Machine-learning estimates, not calculations

According to ML-estimated HSE06, one Li atom in place of a host Zn atom paired with a single Ba atom replacing Zn at nearest-neighbour distance in zinc-blende ZnSe in F-43m has a binding energy (positive if they attract) (between neutral defects) of 0.26 eV.
According to estimated HSE06, Mg on Si's site next to Ta on Si's site in diamond cubic Si in Fd-3m has a binding energy of the +1 complex of 0.99 eV.
At the surrogate HSE06 level, a complex of C on the In site and P at an In site in zinc-blende InP in F-43m shows a binding energy (Fermi level at the valence band's top) of -0.01 eV.
According to ML-estimated HSE06, the first-neighbour pair formed by In substituting for Ga and Ca substituting for Ga in zinc-blende GaAs has a binding energy when E_F lies at the valence band's top of -0.05 eV.
According to estimated HSE06, the Li_Al-C_i pair in wurtzite AlN has a binding energy evaluated at mid-gap of 2.26 eV.
According to surrogate HSE06, an extra, interstitial H atom beside P substituting for C in β-SiC has a defect-pair binding energy for P_C(+1) + H_i(+1) → P_C–H_i(+2) of -0.39 eV.
At the surrogate HSE06 level, a H_i interstitial next to an O interstitial in wurtzite GaN shows an energy gain upon H_i(+1) + O_i(-2) → H_i–O_i(-1) of 2.1 eV.
At the surrogate HSE06 level, a N atom occupying an O site next to Sn substituting for Al in θ-Al2O3 in C2/m shows a binding energy when E_F lies at the valence band's top of -1.56 eV.
According to estimated HSE06, the first-neighbour pair formed by Y at a site normally held by Hf and the P-on-O substitution in Hf0.5Zr0.5O2 in hafnia's polar orthorhombic form, with Hf and Zr in alternate (001) planes has a binding energy for all-neutral constituents of 2.5 eV.
According to ML-HSE06, substitutional Cl on the O site in the first coordination shell of the Te-on-O substitution in wurtzite ZnO in P63mc has a binding energy (positive if they attract) (Cl_O(+1) + Te_O(0) → Cl_O–Te_O(+1)) of 0.01 eV.
According to estimated HSE06, Nb occupying one Si site paired with Se substituting for N at nearest-neighbour distance in β-Si3N4 has a complex binding energy for total charge +1 of 0.5 eV.
According to surrogate HSE06, Cu on Ti's site next to Ga on Ti's site in rutile TiO2 has a binding energy in the neutral charge state of 0.56 eV.
According to ML-estimated HSE06, the Ba_Zr-P_Zr complex in monoclinic ZrO2 in P21/c has a binding energy (positive if they attract) (Ba_Zr(0) + P_Zr(+1) → Ba_Zr–P_Zr(+1)) of 1.54 eV.
According to ML-predicted HSE06, Ti at a site normally held by In directly beside Y occupying one In site in bixbyite In2O3 has a binding energy when E_F lies at mid-gap of 0.1 eV.
According to ML-predicted HSE06, a Sb_Al substitution next to interstitial F in zinc-blende AlAs has a fixed-charge binding energy for Sb_Al(+2) + F_i(-1) → Sb_Al–F_i(+1) of 1.02 eV.
According to ML-predicted HSE06, Pt in place of one Ge atom next to substitutional Sn on the Ge sublattice in germanium has a E_B (neutral) of 0.18 eV.